ML-DFT (r2SCAN) gives amorphous Mg31.6Si12.3O56.1 (remark: a learned potential made the glass) a formation energy E_f of -2.9 eV atom⁻¹.
ML-r2SCAN+D3 predicts that amorphous gallium-silicon-sulfur (15 at.% Ga, 11 at.% Si and 74 at.% S) (remark: a learned potential made the glass) has a formation energy E_f of -0.4 eV atom⁻¹.
ML-DFT (r2SCAN) predicts that amorphous Si53Y47 oxide (remark: a learned potential made the glass) has a formation energy E_f of -3.3 eV atom⁻¹.
ML-DFT (r2SCAN) gives amorphous Mg30.2Si14.2O49.5N6.1 (remark: a learned potential made the glass) a formation energy E_f of -2.7 eV atom⁻¹.
ML-DFT (r2SCAN) gives amorphous Si23.9Y11.3O64.8 (remark: a learned potential made the glass) a formation energy E_f of -3.2 eV atom⁻¹.
ML-r2SCAN+D3 predicts that amorphous tin-gallium-tellurium (27 at.% Sn, 12 at.% Ga and 61 at.% Te) (remark: a learned potential made the glass) has a formation energy E_f of -0.1 eV atom⁻¹.
ML-r2SCAN+D3 gives amorphous silicon-antimony-selenium-sulfur (38 at.% Si, 29 at.% Sb, 13 at.% Se and 20 at.% S) (remark: a learned potential made the glass) a formation energy E_f of -0.1 eV atom⁻¹.
ML-DFT (r2SCAN) predicts that amorphous Si17.8Ta15.2O53.6N13.4 (remark: a learned potential made the glass) has a formation energy E_f of -2.5 eV atom⁻¹.
ML-r2SCAN+D3 gives amorphous germanium-silicon-tellurium-sulfur (27 at.% Ge, 14 at.% Si, 23 at.% Te and 36 at.% S) (remark: a learned potential made the glass) a formation energy E_f of -0.2 eV atom⁻¹.
ML-DFT (r2SCAN) predicts that amorphous Si15.3Ti11.4Y8O65.3 (remark: a learned potential made the glass) has a formation energy E_f of -3.2 eV atom⁻¹.
ML-DFT (r2SCAN) gives amorphous Si33Sr2.1O58.4N6.5 (remark: a learned potential made the glass) a formation energy E_f of -2.7 eV atom⁻¹.
ML-DFT (r2SCAN) predicts that amorphous Si23.7Al8.9Y2.6La1.9O54.2N8.8 (remark: a learned potential made the glass) has a formation energy E_f of -2.8 eV atom⁻¹.